Co2AlSn2 in P-6m2 was studied in ML-DFT-PBEsol, where its DOS at EF equals 0.472 per eV per atom.

Within ML-DFT-r2SCAN, NbV4Ru5 in P4/mmm is found to have a hydrostatic bulk modulus of 251 GPa.

A neutral aluminum-site vacancy in bismuth aluminum sulfide (Bi2AlS) in Cmcm was studied in ML-DFT-r2SCAN, where its total magnetic moment change ΔM upon vacancy formation equals -0.005 Bohr magnetons.

Y3In9Pt intermetallic in P4/mmm was studied in ML-DFT-r2SCAN, where its mean atomic volume equals 24.1 A^3/atom.

Within ML-DFT-r2SCAN, barium lanthanum copper nitride (BaLa3Cu2N4) in Amm2 is found to have an ε″ (interband, 1 eV) of 3.95.

Ta2CAs2 in R-3m was studied in ML-DFT-r2SCAN, where its ρ equals 9.9 g/cc.

Within ML-DFT-r2SCAN, W2NiPt3 intermetallic in Cmmm is found to have a product of bulk resistivity and mean free path (ρ0λ) along the optimal axis of 8.2 ×10⁻¹⁶ Ω m².

SrPt2Sn2 intermetallic in P4/nmm was studied in ML-DFT-r2SCAN, where its ε″ (interband, 0.5 eV) equals 60.